ML-r2SCAN+rVV10 with HSE06 band edges predicts that rhombohedral CuGaO₂(011̄2) covered by cubic Ag₃PO₄(100) has an Ev(film) - Ev(substrate) of -0.74 eV.
ML-DFT-r2SCAN predicts that In₁₅Au₁₇Y₁₆ (I4̄3m) has a bulk elastic modulus of 86 GPa.